Surrogate-model predictions

Within surrogate HSE06, Lu substituting for Ge complexed with Sc substituting for Ge in quartz-type germanium(IV) oxide is found to have a binding energy (positive = bound) for Fermi level at the conduction band minimum of -0.71 eV.
Within estimated HSE06, substitutional Ge complexed with an interstitial Mn atom in diamond cubic elemental silicon (space group Fd-3m, no. 227) is found to have a binding energy (positive = bound) for neutral pair from neutral constituents of 0.02 eV.